A fitted model's guesses (not calculations):

Task: estimate the ML-r2SCAN+rVV10 result for NbF4 in bilayer form (remark: this method failed a lab check).
Answer: work of separation 0.428 J/m²

Task: estimate the ML-r2SCAN+rVV10 result for triclinic Rb2Ba4AsP2Au3 in P-1.
Answer: mean electron mass 0.48 m_e

Task: estimate the ML-GGA-PBEsol result for monoclinic BaPd3Zn9 in C2/m.
Answer: shear modulus 29.1 GPa

Task: estimate the ML-r2SCAN meta-GGA result for monoclinic Y4PtSe2S in P2/m.
Answer: plasma frequency 2.88 eV

Task: estimate the ML-r2SCAN+U+rVV10 result for monoclinic Na2Ni(CoO3)2·4H2O in P21/c (remark: without LO-TO splitting).
Answer: top optical phonon 3670 cm-1

Q: What does an ML model of a dielectric-dependent hybrid with spin–orbit coupling give for β-Al1.25Ga0.75O3/β-Al1.5Ga0.5O3 on β-Ga2O3(−201) (remark: this method failed a lab check)?
A: The hole barrier from the first layer into the second is 0.08 eV.

Task: estimate the ML-r2SCAN+rVV10 with HSE06 band edges result for the cubic SrZrO3(110)/RhF3(01-12) interface, lattice match 2.
Answer: valence offset (film less substrate) 0.20 eV

Q: What does ML-r2SCAN+rVV10 give for the (010) surface of ZnTe in Pbca?
A: The ionization energy is 5.45 eV.

Q: What does ML-HSE06 with spin–orbit coupling give for Zn0.0625Cd0.9375Se0.9375Te0.0625/GaAs0.125P0.875 on InP(001) (remark: this method failed a lab check)?
A: The hole barrier from the first layer into the second is -0.51 eV.

Q: What does ML-r2SCAN meta-GGA give for rhombohedral MnTi3O6 (10-14) in R3?
A: The surface energy is 1.21 J/m2.

Task: estimate the ML-r2SCAN meta-GGA result for LiCu3Zr2 in Cmmm.
Answer: estimated band gap 0.00 eV

Q: What does ML-r2SCAN meta-GGA give for monoclinic CsCr5S8 (010) in C2/m?
A: The ionization energy is 4.84 eV.

Task: estimate the ML-r2SCAN+rVV10 result for cubic Sc6RuTe2 in Fm-3m.
Answer: shear modulus 34.3 GPa

Task: estimate the ML-r2SCAN meta-GGA result for amorphous Ge17As12Te71 (at.%) (remark: a learned potential made the glass).
Answer: static dielectric constant 26.4

Q: What does ML-r2SCAN meta-GGA give for Ge/Al site exchange in monoclinic Zr2AlGe in P21/m (charge: 0)?
A: The energy to exchange two nearby atoms is 0.58 eV.

Q: What does ML-r2SCAN and PBEsol+U give for monoclinic Ba2PaBi3 in C2/m?
A: The electronic permittivity is 16.8.

Task: estimate the ML-r2SCAN meta-GGA result for cubic Pd2MnGe in Fm-3m.
Answer: mean linear thermal expansion at 300 K 17.1 ppm/K

Task: estimate the ML-DFT-LDA result for TcAl6 in Cmcm.
Answer: shear modulus 70 GPa

Task: estimate the ML-GGA-PBEsol result for CaAl2O2 in I4/mmm.
Answer: bulk modulus 80 GPa

Q: What does ML-r2SCAN+U give for the (100) face of monoclinic MnNb2O6 (manganese(II) niobate) in C2/m (from the bulk band edges)?
A: The ionization energy is 5.04 eV.

Task: estimate the ML-r2SCAN+rVV10 result for HfSiO4(100) (zircon structure) covered by CuAu(101) (remark: this method failed a lab check).
Answer: work of separation 0.75 J/m²

Task: estimate the ML model of an optimally tuned hybrid result for Y7AmSO7F8 in C2.
Answer: estimated band gap 3.86 eV

Task: estimate the ML-r2SCAN meta-GGA result for hexagonal Ca8TlSn4Pd7 in P-6.
Answer: plasma frequency 2.81 eV

Q: What does ML-r2SCAN, quasi-harmonic to first order give for monoclinic Ca3Mo2O7 in Cc?
A: The mean linear thermal expansion at 300 K by r2SCAN is 7.7 10⁻⁶/K.

Task: estimate the ML-r2SCAN meta-GGA result for trigonal MgBr2 (magnesium dibromide) in P-3m1.
Answer: energy of formation -1.73 eV/atom

Q: What does ML-r2SCAN+rVV10 give for tetragonal YBiO2Br2 in P4mm?
A: The mean lattice thermal conductivity with one isotope of each element at 300 K by the Boltzmann equation in r2SCAN is 4.6 W/(m K).

Q: What does ML-r2SCAN+rVV10 give for amorphous As31Se69 (at.%) (remark: a learned potential made the glass)?
A: The Young's modulus is 13.8 GPa.

Q: What does ML-HSE06 on a learned potential's paths give for Ge(i) diffusion in monoclinic RhGeSe in P21 (ion charge: 1, path: the easiest)?
A: The migration barrier is 0.54 eV.

Q: What does ML-r2SCAN and r2SCAN+rVV10 give for monoclinic P2Te3 in P21/c?
A: The static permittivity is 15.1.

Q: What does ML-HSE06 hybrid DFT give for trigonal MgHfCl6 in P-31c?
A: The estimated band gap is 5.46 eV.

Task: estimate the ML-r2SCAN meta-GGA result for the (11-21) surface of Y6CoNi2As3 in P6/mmm.
Answer: surface energy 1.13 J/m2

Task: estimate the ML-r2SCAN meta-GGA result for orthorhombic Y6ZnCuPtRh3 in Pmm2.
Answer: energy of formation -0.75 eV/atom